Machine-learning estimates, not calculations

According to estimated HSE06 hybrid DFT, C on Si's site next to C on Si's site in β-Si3N4 (space group P63/m) (remark: shallow levels aren't counted) has a transition level above valence band (+2/+1) of 0.05 eV. According to ML-estimated HSE06 hybrid DFT, a nearest-neighbor Fe_Ga–Fe_Ga pair in monoclinic Ga2O3 has a binding energy (positive if they attract) (Fe_Ga(0) + Fe_Ga(0) → Fe_Ga–Fe_Ga(0)) of 0.1 eV.